According to ML-HSE06 on a learned potential's paths, Ba migration by the interstitial mechanism in Ba3SrTa2O9 [P63/mmc] (charge: 2, path: the easiest) has a migration barrier of 0.44 eV.

At the ML-r2SCAN+rVV10 with HSE06 band edges level, the Ir(100)/h-BN monolayer contact (remark: this method failed a lab check) shows an electron Schottky barrier of 3.79 eV.

According to ML-r2SCAN+rVV10 with HSE06 band edges, TiN(001)/matlockite-structured LaOBr(001) has an electron Schottky barrier of 0.48 eV.

According to ML-r2SCAN meta-GGA, a B1 P1 Ru2 Sr1(100) slab [I4mm] has a DFT-r2SCAN adsorption energy of atomic oxygen of -1.58 eV.